Neural-network predictions for real and hypothetical materials (not calculations):

formula & symmetry & case & functional & remark & charge-state transition level (1+/0) referenced to the VBM [eV] \\
\hline
Ti$_2$Si$_2$O$_7$ & C2/m & $\mathrm{O_{Si}}$ & ML-r2SCAN+rVV10 with HSE06 band edges & further charges may be stable & 1.13 \\